Approximate values: calculated results with some random noise added.

The W_ad (unrelaxed) that approximate r²SCAN+rVV10 assigns to the Td-MoTe₂/1L-GaTe junction is about 0.10 J/m^2.
Estimated segregation energy E_seg from the Al₀.₅Ga₀.₅As interior for Sb incorporated on the As sublattice at the Al₀.₅Ga₀.₅As-on-GaAs(001) interface (1.56 x 10^14 cm^-2) (approximate HSE06): -0.18 eV.
The table lists the approximate r2SCAN lowest energy found at a separation of 5.36 Å relative to the nearest-neighbor pair (charge state +2) for the Si_Al-Si_Al associate in rhombohedral perovskite LAO as -0.06 eV.
If approximate r2SCAN is used for Te-vacancy-assisted migration of Te-site P in zinc-blende cadmium telluride (q = +1), the resulting max. E_TS over solute jumps is 1.7 eV.
We report the approximate HSE06 trap depth E_c − E_t (0/-1) for the V_Si-B_C associate in 3C-silicon carbide (F-43m) (remark: B_C–v_Si(0) can rearrange into a lower defect; B_C–v_Si(-1) can rearrange into a lower defect) as 0.97 eV.
Modelling the Hf_Si-Hf_Si associate in alpha-quartz silicon dioxide with approximate PBE0, one finds that the trap level E_t − E_v (+1/0) is about 0.85 eV.
At the approximate HSE06 level, the partition energy E_part (in In₀.₅Al₀.₅As − in InP) for the B-for-Al or B-for-In substitution at the heterointerface of In₀.₅Al₀.₅As on (001)-oriented InP (1.43 x 10^14 cm^-2) is 0.06 eV.
The trap level E_t − E_v (+1/0) that approximate r2SCAN assigns to the F_O-Ca_Al associate in sapphire (aluminum oxide) is about -0.4 eV.
For the segregation energy E_seg from the In₀.₅Ga₀.₅As interior of interstitial Cl at the In₀.₅Al₀.₅As/In₀.₅Ga₀.₅As(001) interface (1.44 x 10^14 cm^-2), approximate HSE06 yields about -0.17 eV.
In the case of Sb in place of As or P at the interface of In0.5Ga0.5As on InP(001) (1.43×10¹⁴ per cm²), the segregation energy E_seg from the InP interior from approximate HSE06 is about -0.09 eV.
Applied to the Zr_Al-Hf_Al associate in wurtzite aluminum nitride (P6₃mc) (remark: at or just beyond a band edge in HSE06), approximate HSE06 gives the trap depth E_c − E_t (-1/-2) as -0.42 eV.
Estimated intergranular segregation free energy for phosphorus in tantalum at 450 K (approximate r2SCAN): about -1.88 eV.
The approximate HSE06 number for the pairing energy (positive = bound) for Al_Ga× + Cd_Ga′ -> (Al_Ga–Cd_Ga)′ of Al on Ga's site next to Cd on Ga's site in wurtzite GaN (P63mc) is 0.08 eV.
Entry for the V_O-Y_Hf associate in o-hafnia (Pca2₁): approximate HSE06 trap level E_t − E_v (0/-1) = 4.2 eV.
